Approximate values from a learned model for real and hypothetical materials (not first-principles results).

CuNi9In2 [P4/mmm, no. 123]; ML-DFT (r2SCAN); real part of the relative permittivity at 633 nm: -11
Ga2Al [P-3m1, no. 164]; ML-DFT (r2SCAN); real part of the relative permittivity at 633 nm: -51